{"compound": "Ce₂IrIn₈", "space_group": "P4/mmm", "method": "ML-DFT (r2SCAN)", "predicted band gap [eV]": 0.0}